KTlSiTe3(10-1) surface (space group C2/m) by ML-r2SCAN meta-GGA -> E_vac − E_VBM 4.60 eV